According to ML-r2SCAN+rVV10, C11H11AgN2O3Mo (P-1) has a CB1–CB2 separation of 0.04 eV.